Surrogate-model predictions for real and hypothetical materials:

compound & space group & system & theory & remark & result \\
\hline
interface between Hf₂Si and ZnO(101̄0) & - & - & ML-r²SCAN with HSE06 band edges & this method failed a lab check & electron barrier -0.3 eV \\
KReF₅ & P1 & - & ML-r2SCAN & - & mean electron effective mass 14 electron masses \\
monolayer PdSe2 on VTe2 & - & - & ML-r²SCAN+rVV10 & - & unrelaxed work of separation 0.3 J/m² \\
rhombohedral CuInO₂(112̄0) on a cubic SnF₃(100) substrate & - & - & ML-r²SCAN+rVV10 with HSE06 band edges & - & valence offset (film less substrate) 1.7 eV \\
TiAl(101) coating on SrF₂(110) & - & - & ML-r²SCAN+rVV10 with HSE06 band edges & - & electron barrier 2.5 eV \\
orthorhombic Ca₂Sn(100) on a rock-salt GdN(100) substrate, lattice match 2 & - & - & ML-r²SCAN+rVV10 with HSE06 band edges & 4f levels left out & valence offset (film less substrate) 1.3 eV \\
LuSbTeSO & R3̄m & - & ML-r2SCAN & - & hole mass 0.4 m_e \\
InSn₂Ge₆ & P6₃/mmc & - & ML-r2SCAN & - & predicted band gap 0.0 eV \\
Cs₄Ca₄Bi₂SbP & P2₁/c & cesium vacancy & ML-HSE06 & further charges may be stable & transition level above valence band (+1/0) 0.1 eV \\
Rb₃Sc(AsO₄)₂ & I4̄3m & - & ML-r2SCAN & - & mean electron effective mass 0.5 electron masses \\
Ag & Im3̄m & dilute La solute & ML-r2SCAN & - & heat of solution from its element 0.0 eV \\
BiAlS₃ & Ama2 & - & ML-HSE06 & - & electronic permittivity 6.2 \\